Neural-network predictions for known or invented materials

compound  symmetry  system  functional  remark  result
Sc24Zn4Si3As  Fmm2  -  ML-r2SCAN meta-GGA  -  shear modulus μ 41 GPa
a-Ga–Ge–Sb–Te–Se (5 at.% Ga, 21 at.% Ge, 8 at.% Sb, 53 at.% Te and 13 at.% Se)  -  -  ML-HSE06 hybrid DFT  a learned potential made the glass  estimated bandgap without tail states 1.4 eV
amorphous Ge76Sr21Ba3 oxide  -  -  ML-r²SCAN+rVV10  a learned potential made the glass  formation energy -2.1 eV atom⁻¹
amorphous Si55Y23Al22 oxynitride with 30% N  -  -  ML-r2SCAN meta-GGA  a learned potential made the glass  formation energy -2.6 eV atom⁻¹
YB2 on Ge(001)  -  -  ML-r²SCAN with HSE06 band edges  this method failed a lab check  barrier height ΦBn 0.4 eV
rock salt-structured MgO (001)–Mo (110) interface  -  -  ML-r²SCAN+rVV10 with HSE06 band edges  -  barrier height ΦBn 3.1 eV
Ba3MnN4  Pbca  v_N migration, path: the easiest  ML-r²SCAN on a learned potential's paths  -  migration barrier 1.3 eV
La4PtGa  P2_1/m  -  ML-r2SCAN meta-GGA  -  estimated VBM–CBM gap 0.0 eV
rhombohedral SrSn2As2 (0001)/B2 VTc (110)  -  -  ML-r²SCAN+rVV10  this method failed a lab check  work per unit area to separate the interface into two free surfaces 1.9 J/m^2
amorphous SiO2/HfO2 with an oxide layer of 75% Li and 25% Pr  -  -  ML-r2SCAN meta-GGA  a learned potential made the glass; this method failed a lab check; the HfO2 is largely crystalline  gate threshold voltage shift -0.81 V
FeNi3/In2AsP (001)  -  -  ML-r²SCAN with HSE06 band edges  this method failed a lab check  barrier height ΦBn 0.0 eV
Ir(001) on BaWO4(001) (scheelite structure)  -  -  ML-r²SCAN+rVV10 with HSE06 band edges  -  barrier height ΦBn 2.5 eV